Rough figures, taken from calculations and perturbed at random

We ran approximate HSE06 on the tin–tin complex (Sn_{Si}–Sn_{Si}) in silicon and found that its pairing energy (positive if bound) for Sn_{Si}[0] + Sn_{Si}[0] → (Sn_{Si}–Sn_{Si})[0] is 0.34 eV.
We ran approximate HSE06 on the magnesium–vacancy complex (Mg_{Zn}–Vac_{In}) in IGZO (P2/m, no. 10) (an ordered alloy) (remark: Mg_Zn–v_In(-3) can rearrange into a lower defect; Mg_Zn–v_In can rearrange into a lower defect) and found that its pairing energy (positive if bound) for Mg_{Zn}[0] + Vac_{In}[3−] → (Mg_{Zn}–Vac_{In})[3−] is 0.23 eV.
When the calcium–calcium complex (Ca_{Al}–Ca_{Al}) in aluminum nitride is calculated with approximate HSE06, the (+/0) level relative to the valence band maximum is 0.15 eV.
When the carbon–phosphorus complex (C_{N}–P_{Si}) in β-silicon nitride is calculated with approximate HSE06 (remark: some electrons of C_N–P_Si(-4) may be the host's own; C_N–P_Si(-4) may not be converged; some electrons of P_Si(-3) may be the host's own), the pairing energy (positive if bound) for n-type limit, E_F = E_c is -1.23 eV.
When the magnesium–scandium complex (Mg_{Hf}–Sc_{Hf}) in monoclinic hafnium dioxide (P2_1/c, no. 14) is calculated with approximate HSE06, the (0/−) level relative to the valence band maximum is 1.01 eV.
When Mg on Al's site next to Si on Al's site in rhombohedral LaAlO3 (R-3c) is calculated with approximate HSE06, the pairing energy (positive if bound) for Mg_{Al}[0] + Si_{Al}[+] → (Mg_{Al}–Si_{Al})[+] is -0.05 eV.
We ran approximate HSE06 on the sodium–hydrogen complex (Na_{Ca}–H_{i}) in alpha-calcium fluoride and found that its pairing energy (positive if bound) for E_F = E_v + E_g/2 is 1.41 eV.
We ran approximate HSE06 on the hafnium–hydrogen complex (Hf_{Al}–H_{i}) in α-aluminium oxide (R-3c, no. 167) and found that its (0/−) level relative to the valence band maximum is 7.39 eV.